ML-r2SCAN predicts that WTa on amorphous ZrO2 (remark: a learned potential made the glass; this method failed a lab check) has an effective workfunction Φ_eff of 3.96 eV.
ML-r2SCAN predicts that ScZn on amorphous ZrO2 (remark: a learned potential made the glass; this method failed a lab check) has an effective workfunction Φ_eff of 3.64 eV.